Task: estimate the ML-r2SCAN+rVV10 with HSE06 band edges result for a film of lanthanum (0001) [P6$_3$/mmc] on barium fluoride (111) [Fm$\bar{3}$m] (remark: this method failed a lab check).
Answer: Schottky barrier height for electrons 1.47 eV

Task: estimate the ML-r2SCAN+rVV10 with HSE06 band edges result for a film of calcium (111) [Fm$\bar{3}$m] on K$_2$HgO$_2$ (110) [I4/mmm] (remark: this method failed a lab check).
Answer: Schottky barrier height for electrons 0.44 eV

Q: What does ML-r2SCAN+rVV10 with HSE06 band edges give for a film of cadmium (10$\bar{1}$1) [P6$_3$/mmc] on cesium zirconium chloride (100) [Fm$\bar{3}$m] (remark: this method failed a lab check)?
A: The Schottky barrier height for electrons is 1.31 eV.

Q: What does ML-r2SCAN+rVV10 with HSE06 band edges give for a film of titanium nitride (100) [Fm$\bar{3}$m] on gallium arsenide (110) [F$\bar{4}$3m] (remark: this method failed a lab check)?
A: The Schottky barrier height for electrons is 0.79 eV.

Task: estimate the ML-r2SCAN+rVV10 with HSE06 band edges result for a film of hafnium tritelluride (001) [P2$_1$/m] on Ca$_3$SiO (001) [Pnma] (remark: this method failed a lab check).
Answer: Schottky barrier height for electrons 0.78 eV

Task: estimate the ML-r2SCAN+rVV10 with HSE06 band edges result for Pm-3m ZrIr3(111) on P31c Si3N4(10-10) (remark: this method failed a lab check).
Answer: Schottky barrier height for electrons 4.18 eV

Task: estimate the ML-r2SCAN+rVV10 with HSE06 band edges result for P4/mmm NbRu(101) on R-3m NaTlO2(10-14) (remark: this method failed a lab check).
Answer: Schottky barrier height for electrons -0.60 eV

Task: estimate the ML-r2SCAN+rVV10 with HSE06 band edges result for a film of NbGa$_3$ (101) [I4/mmm] on aluminum arsenide (110) [F$\bar{4}$3m] (remark: this method failed a lab check).
Answer: Schottky barrier height for electrons 0.81 eV

Q: What does ML-r2SCAN+rVV10 with HSE06 band edges give for a film of Cu$_3$Al (001) [Pmmn] on BaZrN$_2$ (001) [P4/nmm] (remark: this method failed a lab check)?
A: The Schottky barrier height for electrons is 0.51 eV.

Task: estimate the ML-r2SCAN+rVV10 with HSE06 band edges result for a film of silver (110) [Fm$\bar{3}$m] on Lu$_2$WO$_6$ (001) [P2/c] (remark: this method failed a lab check).
Answer: Schottky barrier height for electrons 0.85 eV

Task: estimate the ML-r2SCAN+rVV10 with HSE06 band edges result for Fm-3m Pt(111) on Cmc21 Bi2SiO5(100) (remark: this method failed a lab check).
Answer: Schottky barrier height for electrons 1.50 eV

Task: estimate the ML-r2SCAN+rVV10 with HSE06 band edges result for a film of trinickel boride (001) [Pnma] on tin telluride (100) [Fm$\bar{3}$m] (remark: this method failed a lab check).
Answer: Schottky barrier height for electrons 0.37 eV

Task: estimate the ML-r2SCAN+rVV10 with HSE06 band edges result for a film of aluminum (110) [Fm$\bar{3}$m] on Ca$_3$AsN (100) [Pnma] (remark: this method failed a lab check).
Answer: Schottky barrier height for electrons 0.81 eV

Task: estimate the ML-r2SCAN+rVV10 with HSE06 band edges result for a film of dimolybdenum carbide (111) [Pbcn] on silicon nitride (10$\bar{1}$0) [P31c] (remark: this method failed a lab check).
Answer: Schottky barrier height for electrons 3.83 eV

Task: estimate the ML-r2SCAN+rVV10 with HSE06 band edges result for a film of Nb$_3$Se$_4$ (10$\bar{1}$0) [P6$_3$/m] on calcium iodide (0001) [P$\bar{3}$m1], fit 2 (remark: this method failed a lab check).
Answer: Schottky barrier height for electrons 0.86 eV

Task: estimate the ML-r2SCAN+rVV10 with HSE06 band edges result for a film of cobalt (111) [Fm$\bar{3}$m] on ruthenium monosilicide (110) [P2$_1$3] (remark: this method failed a lab check).
Answer: Schottky barrier height for electrons 0.44 eV

Q: What does ML-r2SCAN+rVV10 with HSE06 band edges give for a film of tantalum (110) [Im$\bar{3}$m] on tungsten trioxide (001) [P4/nmm] (remark: this method failed a lab check)?
A: The Schottky barrier height for electrons is -1.00 eV.

Q: What does ML-r2SCAN+rVV10 with HSE06 band edges give for a film of Ta$_3$Al$_2$C (110) [P4$_1$32] on lanthanum fluorosulfide (001) [P4/nmm] (remark: this method failed a lab check)?
A: The Schottky barrier height for electrons is -0.21 eV.

Task: estimate the ML-r2SCAN+rVV10 with HSE06 band edges result for a film of nickel(II) sulfide (10$\bar{1}$1) [R3m] on chromia (0001) [R$\bar{3}$c] (remark: this method failed a lab check).
Answer: Schottky barrier height for electrons 2.54 eV

Q: What does ML-r2SCAN+rVV10 with HSE06 band edges give for I4/mcm Ta2Ni(110) on P63/mmc BN(0001) (remark: this method failed a lab check)?
A: The Schottky barrier height for electrons is 1.95 eV.

Q: What does ML-r2SCAN+rVV10 with HSE06 band edges give for a film of ruthenium aluminide (110) [Pm$\bar{3}$m] on lead telluride (100) [Fm$\bar{3}$m] (remark: this method failed a lab check)?
A: The Schottky barrier height for electrons is -0.19 eV.

Task: estimate the ML-r2SCAN+rVV10 with HSE06 band edges result for a film of LuMg (111) [Pm$\bar{3}$m] on magnesium silicon nitride (100) [Pna2$_1$] (remark: this method failed a lab check).
Answer: Schottky barrier height for electrons 2.59 eV

Task: estimate the ML-r2SCAN+rVV10 with HSE06 band edges result for a film of Pd$_3$S (001) [Cmcm] on potassium telluride (111) [Fm$\bar{3}$m] (remark: this method failed a lab check).
Answer: Schottky barrier height for electrons 0.94 eV

Q: What does ML-r2SCAN+rVV10 with HSE06 band edges give for a film of nickel (111) [Fm$\bar{3}$m] on zirconium diselenide (0001) [P$\bar{3}$m1] (remark: this method failed a lab check)?
A: The Schottky barrier height for electrons is 0.15 eV.

Q: What does ML-r2SCAN+rVV10 with HSE06 band edges give for a film of dititanium oxide (0001) [P$\bar{3}$m1] on sodium azide (11$\bar{2}$0) [R$\bar{3}$m] (remark: this method failed a lab check)?
A: The Schottky barrier height for electrons is 1.55 eV.

Q: What does ML-r2SCAN+rVV10 with HSE06 band edges give for C2/m NbSb2(20-1) on I4/mmm SnF4(001) (remark: this method failed a lab check)?
A: The Schottky barrier height for electrons is 0.14 eV.

Q: What does ML-r2SCAN+rVV10 with HSE06 band edges give for a film of dihafnium silicide (101) [I4/mcm] on gallium antimonide (111)A [F$\bar{4}$3m], fit 2 (remark: this method failed a lab check)?
A: The Schottky barrier height for electrons is 0.49 eV.

Task: estimate the ML-r2SCAN+rVV10 with HSE06 band edges result for a film of cobalt disilicide (111) [Fm$\bar{3}$m] on AlGaN$_2$ (110) [Pmc2$_1$] [wurtzite (10-10)], fit 2 (remark: this method failed a lab check).
Answer: Schottky barrier height for electrons 1.55 eV

Q: What does ML-r2SCAN+rVV10 with HSE06 band edges give for Fm-3m TiC(100) on Fm-3m Li2Se(111) (remark: this method failed a lab check)?
A: The Schottky barrier height for electrons is 2.61 eV.

Task: estimate the ML-r2SCAN+rVV10 with HSE06 band edges result for P-3m1 TiSe2(0001) on R3m MoS2(0001) (remark: this method failed a lab check).
Answer: Schottky barrier height for electrons 1.04 eV

Task: estimate the ML-r2SCAN+rVV10 with HSE06 band edges result for a film of dysprosium (10$\bar{1}$0) [P6$_3$/mmc] on barium metasilicate (001) [P2$_1$2$_1$2$_1$] (remark: this method failed a lab check; 4f levels left out).
Answer: Schottky barrier height for electrons 0.82 eV

Task: estimate the ML-r2SCAN+rVV10 with HSE06 band edges result for a film of BiTi$_8$O$_7$ (010) [Cmmm] on strontium zirconate (100) [Pm$\bar{3}$m] (remark: this method failed a lab check).
Answer: Schottky barrier height for electrons 0.88 eV